Estimated by a model fitted to DFT

At the ML-estimated r2SCAN+rVV10 level, Pm-3m YPt3(100) on I4/mmm Hf3Te2(001) shows a work of separation W_sep of 1.44 J/m2.

According to ML-estimated r2SCAN+rVV10, P213 PdGa (110) deposited on Fm-3m K2Te (111) (remark: this method failed a lab check: work of separation) has a work of separation W_sep of 0.58 J/m2.

At the ML-estimated r2SCAN+rVV10 level, Pa-3 CuS2(110) on Fm-3m PbF2(110) (remark: this method failed a lab check: work of separation) shows a work of separation W_sep of 0.47 J/m2.

At the ML-estimated r2SCAN+rVV10 level, Im-3m Fe (111) deposited on Ibam Ba2ZnSb2 (110) (remark: this method failed a lab check: work of separation) shows a work of separation W_sep of 1.38 J/m2.

At the ML-estimated r2SCAN+rVV10 level, I4/mmm TiGa3 (112) deposited on I4/m Hf5Te4 (110) shows a work of separation W_sep of 1.49 J/m2.

At the ML-estimated r2SCAN+rVV10 level, I4/mmm TiH2 (101) deposited on P-3m1 CaMg2N2 (10-11) (remark: this method failed a lab check: work of separation) shows a work of separation W_sep of 1.04 J/m2.

According to ML-estimated r2SCAN+rVV10, P63/mmc Tl (10-10) deposited on Pnnm CrB4 (101) has a work of separation W_sep of 1.47 J/m2.

According to ML-estimated r2SCAN+rVV10, Ce (111) deposited on ilmenite-type ZnTiO3 (10−14) (remark: this method failed a lab check: a work of adhesion's change between two substrates) has a work of separation W_sep of 2.46 J/m2.

At the ML-estimated r2SCAN+rVV10 level, Fm-3m NbC (100) deposited on Pnnm CuSe2 (101) shows a work of separation W_sep of 1.08 J/m2.

According to ML-estimated r2SCAN+rVV10, Fm-3m PbSe(100) on I4/mmm OsAl2(001) has a work of separation W_sep of 1.44 J/m2.

At the ML-estimated r2SCAN+rVV10 level, Pm-3m SrMg (110) deposited on Fm-3m ScS (100) shows a work of separation W_sep of 0.84 J/m2.

According to ML-estimated r2SCAN+rVV10, Cmcm Nb2B3 (010) deposited on P4/nmm SrHCl (001) (remark: this method failed a lab check: work of separation) has a work of separation W_sep of 0.48 J/m2.

According to ML-estimated r2SCAN+rVV10, F-43m ScPtSb (110) deposited on P42/mnm MgF2 (110) has a work of separation W_sep of 1.16 J/m2.

According to ML-estimated r2SCAN+rVV10, P63/mmc Ru (10-11) deposited on R32 Ni3S2 (10-11) has a work of separation W_sep of 3.18 J/m2.

At the ML-estimated r2SCAN+rVV10 level, Pnma SrZrO3 (001) deposited on Pm-3m Ca3SnO (100) shows a work of separation W_sep of 1.05 J/m2.

According to ML-estimated r2SCAN+rVV10, Fm-3m Co (100) deposited on P212121 ZnO2H2 (001) (remark: this method failed a lab check: work of separation) has a work of separation W_sep of 1.42 J/m2.

According to ML-estimated r2SCAN+rVV10, R-3m Bi2Te3 (0001) deposited on P63/mmc LaSeF (0001) has a work of separation W_sep of 0.31 J/m2.

At the ML-estimated r2SCAN+rVV10 level, Pmmn TaNi3 (001) deposited on Fm-3m La (111) shows a work of separation W_sep of 3.52 J/m2.

At the ML-estimated r2SCAN+rVV10 level, P63mc CdS (10-10) deposited on Fm-3m CsF (100) shows a work of separation W_sep of 0.44 J/m2.

According to ML-estimated r2SCAN+rVV10, Fddd TiSi2 (111) deposited on P6/mmm YSi2 (10-11) has a work of separation W_sep of 1.63 J/m2.

At the ML-estimated r2SCAN+rVV10 level, Pb (001) deposited on TiO2 (110) (rutile type) (remark: this method failed a lab check: a work of adhesion's change between two substrates) shows a work of separation W_sep of 0.71 J/m2.

At the ML-estimated r2SCAN+rVV10 level, Pm-3m YMg (110) deposited on Pa-3 MgSe2 (110) (remark: this method failed a lab check: work of separation) shows a work of separation W_sep of 2.89 J/m2.

According to ML-estimated r2SCAN+rVV10, Fm-3m HoTe (100) deposited on Pnma TiB (101) has a work of separation W_sep of 2.15 J/m2.

According to ML-estimated r2SCAN+rVV10, Fd-3m Ge(100) on Pnma BaH2(001) has a work of separation W_sep of 1.35 J/m2.

At the ML-estimated r2SCAN+rVV10 level, P63/mmc Ti3AlC2 (0001) deposited on I4/m Ti5Se4 (110) shows a work of separation W_sep of 2.43 J/m2.

At the ML-estimated r2SCAN+rVV10 level, Fm-3m SrF2 (110) deposited on Fdd2 Au2O3 (010) shows a work of separation W_sep of 1.02 J/m2.

According to ML-estimated r2SCAN+rVV10, Cmcm ScSi (010) deposited on P-6m2 NbN (10-10) has a work of separation W_sep of 2.38 J/m2.

At the ML-estimated r2SCAN+rVV10 level, Cmcm Pd3S (110) deposited on I4/mmm Mn2Au (001) shows a work of separation W_sep of 3.38 J/m2.

At the ML-estimated r2SCAN+rVV10 level, Pnnm Pd2B (101) deposited on P63/mmc Ru (10-10) shows a work of separation W_sep of 4.2 J/m2.

At the ML-estimated r2SCAN+rVV10 level, Fd-3m NdMg2 (110) deposited on Im-3m Li (100) shows a work of separation W_sep of 1.29 J/m2.

At the ML-estimated r2SCAN+rVV10 level, P63mc CdBr2 (0001) [4H polytype] deposited on F-43m BAs (111)A shows a work of separation W_sep of 0.27 J/m2.

According to ML-estimated r2SCAN+rVV10, R32 Ni3Se2 (10-11) deposited on P63/mmc CaIn2P2 (10-10) (remark: this method failed a lab check: work of separation) has a work of separation W_sep of 0.62 J/m2.